Surrogate-model predictions

β-Ga2O3, extra Li atom between lattice sites as a nearest neighbour of Ag at a site normally held by Ga / ML-predicted HSE06 / equilibrium binding energy at mid-gap 1.34 eV
InGaZnO4 [P2/m], nearest-neighbour pair of substitutional Fe on the Zn site and Si at a site normally held by Ga, an ordered alloy / ML-predicted HSE06 / complex binding energy with E_F at the conduction band's bottom 0.1 eV
zinc-blende GaAs, Y on the Ga sublattice next to one As atom in place of a host Ga atom / ML-estimated HSE06 / binding energy (attraction positive) for As_Ga(+1) + Y_Ga(0) → As_Ga–Y_Ga(+1) 0.1 eV
bixbyite In2O3 [Ia-3], Ga substituting for In as a nearest neighbour of the In monovacancy / ML-estimated HSE06 / binding energy (positive if they attract) (Fermi level at the host's own trapped hole's level) 0.32 eV
monoclinic HfO2 [P21/c], Be atom occupying a Hf site next to Ti on the Hf site / ML-estimated HSE06 / reaction energy gain for Be_Hf(-2) + Ti_Hf(0) → Be_Hf–Ti_Hf(-2) 0.32 eV
rutile GeO2, Ti_Ge substitution beside a K_Ge substitution / ML-HSE06 (remark: shallow levels aren't counted) / -1/-2 level, VBM-referenced 1.64 eV
ZnTe [F-43m], W on Zn's site next to a vacancy of Zn / ML-estimated HSE06 (remark: shallow levels aren't counted) / 0/-1 ionization level above the VBM 1.06 eV
monoclinic ZrO2 [P21/c], Co_i interstitial beside a W atom occupying a Zr site / surrogate HSE06 (remark: shallow levels aren't counted) / energy of the 0/-1 transition above the valence band top 4.51 eV
cuprite Cu2O, Au_i [+1] / ML-predicted HSE06 / diffusion barrier 0.53 eV
zinc-blende InP, Mg on In's site next to W on In's site / ML-predicted HSE06 (remark: shallow levels aren't counted) / +2/+1 thermodynamic level (from VBM) 0.61 eV
c-Si, Cl_Si-In_Si pair / ML-HSE06 (remark: shallow levels aren't counted) / +1/0 level relative to the VBM 0.9 eV
wurtzite AlN [P63mc], interstitial Cr directly beside one Sn atom in place of a host Al atom / ML-HSE06 (remark: shallow levels aren't counted) / ε(+4/+3) − E_V 0.03 eV
BN, La interstitial carrying total charge +3, hexagonal / estimated r2SCAN / diffusion barrier 0.96 eV
cubic diamond (C), Si at a site normally held by C next to a single B atom replacing C / surrogate HSE06 / pair binding energy at total charge -1 -1.37 eV
zinc-blende ZnSe, Ta atom occupying a Zn site beside Ba on the Zn site / surrogate HSE06 / fixed-charge binding energy for Ba_Zn(0) + Ta_Zn(+1) → Ba_Zn–Ta_Zn(+1) 0.12 eV
hexagonal La2O3 [P-3m1], complex of Al at a La site and substitutional Ta on the La sublattice / estimated HSE06 / pair binding energy (Al_La(0) + Ta_La(0) → Al_La–Ta_La(0)) 0.33 eV
bulk 2H-WS2, C substituting for S directly beside one Li atom in place of a host W atom / estimated HSE06 (remark: shallow levels aren't counted) / energy of the +1/0 transition above the valence band top 0.14 eV
low quartz (SiO2), S substituting for O in the first coordination shell of one F atom in place of a host O atom / estimated HSE06 / binding energy (positive if they attract) (F_O(-1) + S_O(0) → F_O–S_O(-1)) 0.72 eV
GaN [P63mc], F migration by the interstitial mechanism, wurtzite, charge +1 / ML-HSE06 / migration barrier 2.2 eV
anatase TiO2, Ba_Ti-Ni_i pair / ML-HSE06 (remark: shallow levels aren't counted) / transition level above valence band (+2/+1) 1.37 eV
rutile SnO2, Zn_Sn-Zr_Sn pair / ML-predicted HSE06 (remark: shallow levels aren't counted) / 0/-1 thermodynamic level (from VBM) 1 eV
ZnS, F_S-V_S pair in charge state +1, zinc-blende / surrogate r2SCAN / migration barrier 2.4 eV
4H-SiC [P63mc], B occupying one C site next to Lu on the C sublattice / surrogate HSE06 / binding energy with the Fermi level at mid-gap 0.99 eV
zircon-type ZrSiO4, nearest-neighbor pair of Ta substituting for Zr and La substituting for Zr / surrogate HSE06 (remark: shallow levels aren't counted) / position of the +1/0 level above the VBM 0.26 eV